Surrogate-model predictions

Formula & Space group & Case & Functional & Result \\
\hline
diamond cubic elemental silicon & Fd-3m & (Ag_Si + In_Si) complex & ML-estimated HSE06 & binding energy of the complex for Fermi energy at the conduction band edge (isolated defects minus complex) 0.49 eV \\
wurtzite gallium mononitride & - & (Ge_Ga + Y_Ga) complex & ML-estimated HSE06 & binding energy of the complex for (Ge_Ga–Y_Ga) (q = +1) from Ge_Ga (q = +1) + Y_Ga (q = 0) (isolated defects minus complex) 0.06 eV \\
wurtzite aluminium nitride & P63mc & (K_i + Na_i) complex & estimated HSE06 & binding energy of the complex for neutral defects (isolated defects minus complex) 1.44 eV \\
m-zirconium(IV) oxide & - & (Al_Zr + Vac_Zr) complex & estimated HSE06 & binding energy of the complex for (Al_Zr–Vac_Zr) (q = 0) from Al_Zr (q = 0) + Vac_Zr (q = 0) (isolated defects minus complex) 1.09 eV \\
rhombohedral lanthanum aluminium oxide & - & (Vac_Al + Na_i) complex & estimated HSE06 & binding energy of the complex for (Vac_Al–Na_i) (q = 0) from Vac_Al (q = -1) + Na_i (q = +1) (isolated defects minus complex) 1.72 eV \\
beta-gallium sesquioxide & - & (Se_O + Si_O) complex & surrogate HSE06 & binding energy of the complex for neutral defects (isolated defects minus complex) 0.68 eV \\
cubic boron nitride & - & (Sn_B + H_i) complex & ML-estimated HSE06 & binding energy of the complex for Fermi energy at the valence band edge (isolated defects minus complex) -0.34 eV \\
α-aluminum(III) oxide & - & (Cl_O + P_O) complex & surrogate HSE06 & binding energy of the complex for (Cl_O–P_O) (q = +2) from Cl_O (q = +1) + P_O (q = +1) (isolated defects minus complex) 0.26 eV \\
zircon-type hafnium(IV) silicate & - & (Ge_Si + K_i) complex & ML-estimated HSE06 & binding energy of the complex for Fermi energy at the valence band edge (isolated defects minus complex) -0.07 eV \\
wurtzite ZnO & P63mc & Mg on Zn's site next to Nb on Zn's site & ML-predicted HSE06 & binding energy of the complex for Fermi energy at the conduction band edge (isolated defects minus complex) 0.01 eV \\
zinc blende ZnTe & - & Vac_Te-mediated Se_Te diffusion, net charge 0 & ML-predicted HSE06 & migration barrier 2.05 eV \\
In2O3 & Ia-3 & N migration by the interstitial mechanism, bixbyite, charge -3 & ML-estimated r2SCAN & migration barrier 2.02 eV \\